Estimates from a network trained on simulations for real and hypothetical materials.

crystal, space group, case, theory, remark, result
cesium magnesium vanadium oxide Cs2MgV2O7, P4_2/mnm, -, ML-DFT-r2SCAN, -, effective mass (holes) 8 m_0
In0.8125Ga0.1875As/InAs0.125P0.875 grown on InP(001), -, -, ML-HSE06 with spin–orbit coupling, this method failed a lab check, barrier height for holes going from the first layer to the second layer 0.4 eV
Ag2Si2O5, Pbcn, (100) surface, ML-r2SCAN+rVV10, -, ionisation energy 6.1 eV
Ni-Au-Al compound Ni2AuAl, P4/nmm, (001) slab, ML-RPBE, -, N adsorption energy (RPBE) 2.4 eV